Ba$_{3}$Sr$_{2}$Ca$_{3}$Se$_{8}$ [P6$_{3}$/mmc, no. 194] (at 300 K) was studied in ML-r²SCAN+rVV10, where its median speed (heat carriers) equals 1.92 km/s.

ZrCr$_{3}$Cu$_{2}$SbS$_{10}$ [P2$_{1}$, no. 4] was studied in ML-r²SCAN, where its Curie Weiss temperature equals 125 K.

CoCuP$_{2}$PbSeO$_{10}$ [P1, no. 1] was studied in ML-r²SCAN+U, where its zero point energy equals 78 meV/atom.

Within ML-r²SCAN + spin-orbit coupling, CsI [Fm-3m] is found to have a conduction spin splitting coefficient α of 0.0000 eV Å.